Surrogate-model predictions

When a complex of Be on the Hf site and Si in place of one Hf atom in monoclinic HfO2 is calculated with estimated HSE06, the fixed-charge binding energy for Be_Hf(+1) + Si_Hf(+1) → Be_Hf–Si_Hf(+2) is 1.02 eV.